Predictions of a model fitted to DFT for real and hypothetical materials (not calculations):

Zr5Mo [Cmmm]; ML-DFT-r2SCAN; tensile modulus 88 GPa
SrSnWO$_{6}$ [P$\bar{3}$1c, no. 163]; ML-DFT-r2SCAN; tensile modulus 111 GPa